Surrogate-model predictions

Task: estimate the ML-HSE06 result for a vacancy on the boron sublattice adjacent to an interstitial iron atom in h-boron nitride (remark: shallow levels aren't counted).
Answer: (−/2−) thermodynamic transition level above the valence band edge 4.86 eV